Task: estimate the ML-DFT-r2SCAN result for a-Ta₄₀Cu₂₄Ti₂₂Hf₁₄ (remark: a learned potential made the glass).
Answer: formation energy 0.1 eV/atom